N16H8S4Ge4 (space group P-1, No. 2) / ML-HSE06 / predicted band gap 4.38 eV
Zn4Ca8Sr6N9Cl9 (space group C2, No. 5) / ML-G0W0 with spin-orbit coupling / predicted band gap 3.37 eV
Sr2Cu(AsO4)2 (space group C2/m) / ML-HSE06 / predicted band gap 4.23 eV
CuGa2RhS5 (space group P21/m) / ML-HSE06 / predicted band gap 1.74 eV
PaCo2Cu2O6 (space group P2/m, No. 10) / ML-HSE06 / predicted band gap 2.71 eV
RhAgRbF6 (space group P312, No. 149) / ML-HSE06 / predicted band gap 1.28 eV
C6H4Cl5NSTe2 (space group P-1, No. 2) / ML-HSE06 / predicted band gap 2.06 eV
Cu2HoB2O6F (space group P2_1/m, No. 11) / ML-HSE06 (remark: 4f levels left out) / predicted band gap 4.07 eV
Ba2CdIrRh2O8 (space group Fd-3m) / ML-HSE06 / predicted band gap 1.07 eV
Y2SiS (space group I4_1/amd, No. 141) / ML-HSE06 / predicted band gap 0.00 eV
Tm3Ho3Dy2O12 (space group Fmm2, No. 42) / ML-DD-r2SCANH with spin-orbit coupling (remark: 4f levels left out) / predicted band gap 6.55 eV
titanium oxynitrate (space group I-4, No. 82) / ML-HSE06 / predicted band gap 4.07 eV
TaCu2O4 (space group P-1, No. 2) / ML-HSE06 / predicted band gap 1.91 eV
InCuY2Se4 (space group Cmcm, No. 63) / ML-HSE06 / predicted band gap 1.22 eV
GaPdTlF6 (space group P312, No. 149) / ML-HSE06 / predicted band gap 3.95 eV
SrGd4N5H (space group P21/c) / ML-HSE06 / predicted band gap 1.45 eV